1. LiO8S2Y (I-4): ML-r²SCAN ε_∞ 2.95
2. BaNiO3 (P63/mmc): ML-HSE ε_∞ 5.15
3. Ta3CoSnTe2Ru3 (F-43m): ML-r²SCAN electronic contribution to the dielectric constant from r2SCAN 19.6
4. O30Sb4TlV7Zr (P-1): ML-r²SCAN electronic contribution to the dielectric constant from r2SCAN 3.71
5. Lu2Mo4O15 (P21/c): ML-HSE ε_∞ 3.34
6. O9V3Y (P21/m): ML-HSE ε_∞ 3.88
7. AgGa11Hg4S8Se6Te4 (P1): ML-r²SCAN electronic contribution to the dielectric constant from r2SCAN 7.68
8. FLaO4Te (C2/m): ML-HSE ε_∞ 2.67